Furthermore, Na11Cd2Sb5 exhibits an ML-estimated electron effective mass of 0.192 m_e.